- Co2SnZr (P4/mmm, #123), (001) facet: ML-PBEsol work function 4.43 eV
- Pt2ZnSiSe2S2 (C2): ML-r²SCAN static dielectric constant 14.5
- GaScSr2S5 (Cmc21, #36), (010) facet, from the bulk band edges: ML-r²SCAN ionization energy 6.70 eV
- Sn(100)/BN(0001) (layered boron nitride structure) stack: ML-r2SCAN+rVV10 with HSE06 band edges electron barrier 2.94 eV
- Ca6MgSn5Ge6Mo4 (F-43m, #216): ML-r²SCAN plasma frequency 1.37 eV
- InTa3 (Pm-3n, #223): ML-HSE06 estimated band gap 0.00 eV
- Ge6Ga5 (C2/m, #12), (101) facet: ML-r²SCAN work function 4.68 eV
- C2/m TiO(001)/Pm-3m ScF3(100) interface: ML-r2SCAN+rVV10 with HSE06 band edges (remark: this method failed a lab check) electron barrier 1.30 eV
- Ni5Co7Sc3 (Fm-3m, #225): ML-r²SCAN estimated band gap 0.00 eV
- Ga0.75In0.25N/In0.125Al0.625Ga0.25N, coherently strained to (10−10)-oriented GaN: ML-HSE06 + SOC (remark: this method failed a lab check) hole barrier from the first layer into the second 0.48 eV
- Pr3CuO2Se3 (Pnma): ML-HSE06 (remark: 4f levels left out) estimated band gap 1.93 eV
- PaRb2Br6 (Fm-3m, #225): ML-HSE06 estimated band gap 3.25 eV
- VAgN2 (P21/c, #14): ML-r²SCAN formation energy -0.39 eV/atom
- amorphous Sc0.7Ta0.3O1.54N0.17 on monolayer MoS2: ML-r2SCAN with hybrid band edges (remark: a learned potential made the glass; this method failed a lab check) electron barrier 2.00 eV
- MoMgSr2O6 (P21/c, #14): ML-r²SCAN mean lattice thermal conductivity with one isotope of each element at 300 K by the Boltzmann equation in r2SCAN 2.79 W/(m K)
- YScO3/BaTiO3 on PrScO3(001): an ML model of a dielectric-dependent hybrid + SOC (remark: this method failed a lab check) electron barrier from the first layer into the second -3.02 eV